Estimated by a model fitted to DFT

Compound, Method, Work of separation [J/m2]
tetragonal CoSn₂(101)/hexagonal WC(101̄0) interface, estimated r²SCAN+rVV10, 2.42